Values estimated by a neural network for possibly hypothetical materials

Crystal; Method; Remark; Formation energy per atom [eV atom⁻¹]
glassy 48.8Al2O3–42.5SiO2–8.7Ta2O5 (mol%); ML-r²SCAN; a learned potential made the glass; -3.0
amorphous Sr22.2Si15.1Y4.4Ti2.7O38.4N17.3; ML-r²SCAN; a learned potential made the glass; -2.6
glassy Sb16Se84; ML-r2SCAN+D3; a learned potential made the glass; 0.0
glassy Sb32Se68; ML-r2SCAN+D3; a learned potential made the glass; -0.1
glassy Si0.84Ti0.1Ta0.06O1.853N0.118; ML-r²SCAN; a learned potential made the glass; -2.8
amorphous Si61La25Mg14 oxynitride with 34% N; ML-r²SCAN; a learned potential made the glass; -2.5
glassy Ge22Si26Se52; ML-r2SCAN+D3; a learned potential made the glass; -0.2
glassy 60SrO–26SiO2–14TiO2 (mol%); ML-r²SCAN; a learned potential made the glass; -3.2